Estimates from a network trained on simulations

B4AsP3 (space group Amm2), point defect Si_P by ML-HSE06 (remark: further charges may be stable) → (+/0) charge transition level above the VBM 0.01 eV
HgIn4As4Se (space group R3m), point defect C_As by ML-r²SCAN+rVV10 with HSE06 band edges (remark: further charges may be stable) → (+/0) charge transition level above the VBM 0.01 eV